Surrogate-model predictions

Formula, Functional, Remark, Work per unit area to separate the interface into two free surfaces [J m⁻²]
LiPd(0001) (P-6m2)/SnSb2Te4(0001) (R-3m) interface, ML-predicted r2SCAN+rVV10, this method failed a lab check: work of separation, 1.5
CdS(11-20) (P63mc)/Na2S(110) (Fm-3m) interface, ML-predicted r2SCAN+rVV10, -, 0.5
P63/mmc Ru(10-11) on R-3 MgPdF6(01-12), ML-predicted r2SCAN+rVV10, this method failed a lab check: work of separation, 3
Fm-3m Li3Sb(111) on Fm-3m PbTe(111), ML-predicted r2SCAN+rVV10, -, 1